Estimates for ideal, clean interfaces

{"formula": "B2 TbZn (111) with an orthorhombic ZrPtGe (001) overlayer", "xc": "ML-r2SCAN+rVV10", "W_sep [J/m2]": 3.42}